Estimates for ideal, clean interfaces

Calculations on WS2 (0001) [P63/mmc]/MnO2 (110) [P42/mnm] with estimated r²SCAN+rVV10 yield a work of separation of 0.41 J/m^2.

Calculations on WN (10-10) [P-6m2]/ThNi2 (0001) [P6/mmm] with estimated r²SCAN+rVV10 yield a work of separation of 3.11 J/m^2.

Calculations on P-3m1 NiTe2(0001) on R3m GeTe(11-20) with estimated r²SCAN+rVV10 (remark: this method failed a lab check: work of separation) yield a work of separation of 0.42 J/m^2.